Crystal, Space group, Method, α at 589 nm (direct transitions only) [per μm]
B2O2IBr, No. 99, ML-r2SCAN+rVV10 shifted to the HSE06 gap, 0.0
SrRb4I6, No. 167, ML-r2SCAN+rVV10 shifted to the HSE06 gap, 0.0
YLi3S3, No. 144, ML-r2SCAN+rVV10 shifted to the HSE06 gap, 0.0
C9H15N3O6S, No. 2, ML-r2SCAN+rVV10 shifted to the HSE06 gap, 0.0